Learned estimates of DFT results for materials that may not exist (not calculations)

GaAs0.625P0.375/Al0.5625Ga0.4375As on AlP(110); ML-HSE06+SOC (remark: this method failed a lab check); valence band offset ΔE_v (positive if lower in Al0.5625Ga0.4375As) 0.09 eV
Ti2CCl2/1L MoSSe (Se side down) contact; ML-r2SCAN+rVV10; unrelaxed work of separation W_sep 0.29 J/m2
Zn3Ge3N4 in P21; ML-r²SCAN; estimated band-gap energy 0.00 eV
orthorhombic K2ZnBrF3 in Amm2; ML-r²SCAN; average electron effective mass 0.48 m₀
BiSnTaO6 in P-31c, Sn on Ta's site, in the growth that favours it most; ML-r2SCAN with HSE06 band edges (remark: further charges may be stable); E_form (E_F at midgap) -0.29 eV
tetragonal LaSn2Mg3Ir2Pd in I-4m2; ML-r²SCAN; heat of formation -0.59 eV atom⁻¹
Au(110)/1L arsenene contact; ML-r2SCAN+rVV10; unrelaxed work of separation W_sep 1.00 J/m2
tetragonal HfO2(100)/tetragonal Sr2ZnN2(001) junction; ML-r2SCAN+rVV10 with HSE06 band edges; valence band offset ΔE_v (positive if lower in Sr2ZnN2) -2.62 eV
TaCr2 in P63/mmc; ML-r²SCAN; shear modulus μ 88 GPa
monoclinic ordered Cs0.5Rb0.5ZnSe2 in C2/c; ML-r2SCAN+rVV10; average electron effective mass 0.57 m₀
orthorhombic KNi8Be4P3 in Pmm2; ML-r²SCAN; heat of formation -0.45 eV atom⁻¹
orthorhombic NaMgF3(001)/cubic KCl(110) junction; ML-r2SCAN+rVV10 with HSE06 band edges; valence band offset ΔE_v (positive if lower in KCl) -2.25 eV
TlAlGeS3 in P21/m, Ce on Ge's site; ML-r2SCAN with HSE06 band edges (remark: further charges may be stable); (+/0) charge transition level above the VBM 0.76 eV
monoclinic Pb2Bi25ThPSe27 in Cm, (110) facet; ML-RPBE; RPBE E_ad(OH) -0.06 eV
NdZnB5O10 in P-1; ML-r²SCAN (remark: without LO-TO splitting); highest Γ-point phonon frequency 1464 cm⁻¹
ZnBiAlOx glass (Zn:Bi:Al = 69:18:13); ML-r2SCAN+rVV10 (remark: a learned potential made the glass); material density 6.11 g/cm3
Pd2Pt3Mn in C2/m; ML-r²SCAN; heat of formation -0.29 eV atom⁻¹
Nb-Mg-Si-O-N glass (cation ratio Nb:Mg:Si = 58:31:11, N/(N+O) = 0.39); ML-r2SCAN with HSE06's shift (remark: a learned potential made the glass; this method failed a lab check); estimated optical band gap (Tauc) 3.29 eV
monoclinic AlH2P3O10·2H2O in P2/c; ML-HSE; estimated band-gap energy 7.86 eV
amorphous Si85Al15 oxynitride with 63% N; ML-r2SCAN with HSE06's shift (remark: a learned potential made the glass; this method failed a lab check); estimated optical band gap (Tauc) 5.00 eV
orthorhombic Pb2BiGaO6 in Pbca; ML-r²SCAN; average electron effective mass 0.73 m₀
monoclinic Cu2TiSe3 in C2/m, titanium-site aluminum (Al_Ti), in the growth regime where the defect forms most readily; ML-r2SCAN with HSE06 band edges (remark: further charges may be stable); E_form (E_F at midgap) 0.65 eV
BNaSiOx glass (B:Na:Si = 50:30:20); ML-r2SCAN+rVV10 (remark: a learned potential made the glass); material density 2.16 g/cm3
orthorhombic CaLa2O4 in Pnma, interstitial calcium (Ca_i) diffusion, ion charge: 2, path: the easiest; ML-HSE06 on a learned potential's paths; activation barrier for hopping 0.63 eV
CuZn(110) deposited on KCl(110); ML-r2SCAN+rVV10 (remark: this method failed a lab check); separation work 0.35 J/m2
cubic Dy2NiSn in F-43m, (110) facet; an ML model of the study of adsorption in HSE06+D4 (starting from r2SCAN's structures); HSE06-D4 adsorption energy of CO -2.59 eV
monoclinic RbSb2 in C2/m, antimony-site tin (Sn_Sb); ML-r2SCAN+rVV10 with HSE06 band edges (remark: further charges may be stable); (+/0) charge transition level above the VBM 0.01 eV
tetragonal LiInTe2 in I-42d, tellurium on the indium site (Te_In); ML-HSE (remark: further charges may be stable); (0/-) charge transition level above the VBM 1.24 eV
cubic BAs(110) covered by rhombohedral Mo3Te4(10-11); ML-r2SCAN+rVV10 with HSE06 band edges (remark: this method failed a lab check); Schottky barrier to the conduction band 1.35 eV
trigonal LiSnMoF6 in P-31c, (10-10) facet, from the bulk band edges; ML-r2SCAN+U; IP 5.70 eV
monoclinic ZrTa2C3 in P21; ML-r²SCAN; α_V/3 at 300 K 5.7 10⁻⁶/K
amorphous Zr0.9Si0.1O1.22N0.52 on GaN; ML-r2SCAN with hybrid band edges (remark: a learned potential made the glass; this method failed a lab check); electron tunneling barrier 0.82 eV